# Predictions of a model fitted to DFT for known or invented materials (not first-principles results)

ML-r²SCAN+rVV10 with HSE06 band edges predicts that I4/mcm Zr2Si(001) on Pm-3m Mg3NF3(100) (remark: this method failed a lab check) has an electron injection barrier of 1.76 eV.

ML-r²SCAN+rVV10 predicts that non-crystalline Si32Ca9O31.3N27.7 (remark: a learned potential made the glass) has a modulus of elasticity in tension of 126 GPa.

ML-DFT-r2SCAN predicts that Y2W4SO14 in P-1, #2 has an effective mass (holes) of 6.8 m₀.

ML-HSE06 + spin-orbit coupling gives InxGa1−xAs (x = 0.0625)/AlxGa1−xAs (x = 0.25) (substrate: Ge(110)) (remark: this method failed a lab check) an electron barrier from In0.0625Ga0.9375As into Al0.25Ga0.75As of 0.25 eV.